# Values estimated by a neural network for materials that may not exist

ML-r²SCAN+D4 run on C12N2Br2F8 (space group P2_1/c, #14), (12-2) surface plane finished: surface energy per unit area = 0.11 J/m^2
ML-HSE06 run on CoNbO4 (space group C2/m), N on O's site (remark: further charges may be stable) finished: ε(-/0) − Ev = 1.99 eV
ML-HSE06 run on FeSr2N2 (space group C2/m, #12) finished: optical dielectric constant = 6.29
ML-r²SCAN+rVV10 with HSE06 band edges run on monolayer GeS on Al(111) (remark: this method failed a lab check) finished: n-SBH = 0.90 eV
ML-r2SCAN run on a-As24Ge15Se61 (remark: a learned potential made the glass) finished: static dielectric constant ε0 = 9.4
ML-r2SCAN run on a-Al0.63Ba0.37O1.315 (remark: a learned potential made the glass) finished: static dielectric constant ε0 = 11.0
ML-r²SCAN with HSE06 band edges run on LuInAs2 (space group P-4m2, #115), As antisite on the In site (As_In) (remark: further charges may be stable) finished: ε(0/+) − Ev = 0.57 eV
ML-r²SCAN with HSE06 band edges run on VPd2/Ge(111) interface (remark: this method failed a lab check) finished: n-SBH = 0.67 eV